Estimates, from a fitted model

ML-estimated bandgap [eV]:
H1 O2 Ta1 | 3.38
CsCa0.96Tm0.04I3 | 4.98
Zn0.93Cr0.07Br | 2.67
Cd3As0.91P1.09 | 0.24
Sr2CoSi1.25Ge0.75O7 | 3.67
Ca2 Mo1 O5 | 3.64
RbGaTe2 | 1.70
Ce1 Cu1 Mg1 S3 | 1.83
Bi0.46Sb1.54Se2.65S0.35 | 0.98
Mg0.7Cd0.3As2 | 1.43
Sr0.98Zn0.02HgSnS4 | 2.65
Ga0.95In0.05As | 1.33
Ge1 I3 Tl1 (R3m) | 1.70
K1 Nd1 Se4 Zr1 | 1.59
Sb1.7As0.3Te3 | 0.34
Al1 Rb1 S3 Tl1 | 2.63